Crystal  Space group  Case  Theory  Remark  Result
melt-quenched amorphous FeNaAlZr (atomic ratio Fe:Na:Al:Zr = 60:19:15:6)  -  -  ML-DFT (r2SCAN)  a learned potential made the glass  mass density (ρ) 5.00 g/cm^3
Al$_{2}$Te$_{2}$As$_{3}$P$_{3}$O$_{24}$  #2  -  ML-DFT (r2SCAN)  -  K$_{0}$ 61 GPa
In$_{0.4375}$Al$_{0.5625}$As$_{0.625}$P$_{0.375}$/In$_{0.625}$Al$_{0.375}$As$_{0.1875}$P$_{0.8125}$ interface, pseudomorphic on In$_{0.25}$Al$_{0.75}$As(001)  -  -  ML-HSE06+SOC  this method failed a lab check  conduction band offset of In$_{0.625}$Al$_{0.375}$As$_{0.1875}$P$_{0.8125}$ with respect to In$_{0.4375}$Al$_{0.5625}$As$_{0.625}$P$_{0.375}$ -0.04 eV
Li$_{2}$CuBr$_{3}$ (lithium copper bromide)  #44  -  ML-DFT (r2SCAN)  -  electron band mass 0.37 mₑ
CdSb$_{2}$Se$_{2}$S$_{2}$  #62  -  ML-DFT (r2SCAN)  -  estimated E$_{g}$ 1.48 eV
AlSb/In$_{0.8125}$Al$_{0.0625}$Ga$_{0.125}$As interface, pseudomorphic on GaSb(001)  -  -  ML-HSE06+SOC  this method failed a lab check  valence band offset of AlSb with respect to In$_{0.8125}$Al$_{0.0625}$Ga$_{0.125}$As 0.16 eV
ZnNdAsO  #129  -  ML-r2SCAN+rVV10  -  shear modulus 43.0 GPa
YBiO$_{4}$ (yttrium bismuth oxide)  #15  (021) surface plane, from the bulk band edges  ML-DFT (r2SCAN)  -  ionisation energy 6.78 eV